Neural-network predictions for materials that may not exist (not calculations)

[ML-r2SCAN+rVV10] orthorhombic Bi₃Ag₂CuSeO₈ (Fmmm), (100) surface: surface energy = 0.5 J/m²
[ML-r2SCAN+rVV10 with HSE06 band edges] Ccce AuSn₄(010) contact on P4/nmm WO₃(001) (remark: this method failed a lab check): n-type SBH = -0.6 eV